Every entry in this file is a machine-learned estimate of what the listed functional would return, not a calculated or measured result. Some random noise has been added.

Note that the ML-r2SCAN work of separation (relaxed, with the impurity staying on whichever surface gives the lower energy) for Pt(111) on delafossite-type PdCoO2(01-12) with F at a dose of 1.9e14 cm^-2 between them (remark: not checked against measurements) is 1.14 J/m².
In the ML-r2SCAN description of Rh(111) deposited over C impurities at 2.6e14 cm⁻² on PtCoO2(11-20) (delafossite structure) (remark: not checked against measurements), the relaxed separation energy per unit area is about 1.97 J/m².
We consider Re(0001) deposited over O at 0.93 monolayer coverage on ZnO(10-10) (wurtzite structure) (remark: not checked against measurements), for which the ML-r2SCAN interfacial work of separation is about 0.4 J/m2.
Note that the ML-r2SCAN+rVV10 relaxed work of adhesion for a film of Co(0001) on HfO2(111) (baddeleyite structure) with F at a dose of 8.2e14 cm^-2 at the interface (remark: this method failed a lab check: a work of adhesion's change between two substrates) is 1.1 J/m².
We consider Ir(001) on ReO3(110) (rhenium trioxide structure) with 9.3e14 atoms/cm² of H where the two meet (remark: not checked against measurements), for which the ML-r2SCAN work of adhesion (energy per area to part the interface into relaxed surfaces, leaving the impurity where the energy is lower) is 0.1 J/m².
Note that the ML-r2SCAN work of separation (relaxed, with the impurity staying on whichever surface gives the lower energy) for SrO(001) (rock salt structure) covered first with 2.3 F atoms per square nanometre and then with Au(111) (remark: not checked against measurements) is 0.4 J/m2.
According to ML-r2SCAN+rVV10, the relaxed work of separation for the Cu(001)/Al-ended V2AlC(0001) (211 MAX structure) interface after the addition of F impurities at 7.0e14 cm⁻² (remark: this method has passed no lab check, and failed one on pairs that react) equals 1.2 J/m2.
System: Cu(111) in contact with SrF2(110) (fluorite structure) across an interface containing a sheet density of 1.3e15 Cl atoms per cm² (remark: not checked against measurements); functional: ML-r2SCAN; relaxed separation work (lower of the values for leaving the impurity on the film or on the substrate): 0.06 J/m².
